Estimated by a model fitted to DFT

Task: estimate the estimated HSE result for a hydrogen–cadmium defect pair (H_i–Cd_Al) in cubic aluminum arsenide.
Answer: E_b ((Cd_Al-H_i)^2- from Cd_Al^- + H_i^-, energy released on pairing) -0.41 eV

Task: estimate the estimated HSE result for a chromium–yttrium defect pair (Cr_i–Y_Ga) in zinc-blende gallium phosphide.
Answer: E_b (E_F at the CBM, energy released on pairing) 0.25 eV

Task: estimate the ML-estimated HSE result for N on O's site next to Te on O's site in wurtzite ZnO (P63mc).
Answer: E_b ((N_O-Te_O)^- from N_O^- + Te_O^0, energy released on pairing) 0.1 eV

Q: What does ML-HSE give for a germanium–aluminum defect pair (Ge_In–Al_Ga) in monoclinic IGZO (InGaZnO4) (P2/m, #10) (alloy in an ordered configuration)?
A: The E_b (neutral defects, energy released on pairing) is -0.02 eV.

Task: estimate the ML-HSE result for a potassium–silver defect pair (K_i–Ag_Ti) in rutile titanium dioxide.
Answer: E_b ((Ag_Ti-K_i)^2- from Ag_Ti^3- + K_i^+, energy released on pairing) 0.39 eV

Q: What does surrogate HSE give for a carbon–arsenic defect pair (C_Ge–As_Ge) in quartz-type germanium dioxide?
A: The E_b ((As_Ge-C_Ge)^+ from As_Ge^+ + C_Ge^0, energy released on pairing) is 0.18 eV.

Task: estimate the estimated HSE result for interstitial Co next to interstitial F in cubic BAs (F-43m).
Answer: E_b ((Co_i-F_i)^0 from Co_i^+ + F_i^-, energy released on pairing) 0.91 eV

Task: estimate the ML-predicted HSE result for a silicon–lanthanum defect pair (Si_In–La_In) in bixbyite indium oxide.
Answer: E_b ((La_In-Si_In)^2+ from La_In^+ + Si_In^+, energy released on pairing) 0.48 eV